Estimates from a network trained on simulations for real and hypothetical materials (not simulated directly).

- NiGe on a ZnS (110) substrate: ML-r2SCAN meta-GGA interface energy per unit area 1.4 J/m2
- CoLa₆Pd₆PtSc₃ [P4₁]: ML-r2SCAN meta-GGA incompressibility 75 GPa
- CuKRh₂Se₄ [R3m], neutral rhodium vacancy defect, Rh-rich chemical potentials: ML-r2SCAN+rVV10 ΔEf 2.0 eV
- Cu₂HfSeTe₂ [C2/m]: ML-r2SCAN meta-GGA average lattice thermal conductivity κL at 300 K without isotope scattering (Boltzmann transport equation, r2SCAN) 2.4 W m⁻¹ K⁻¹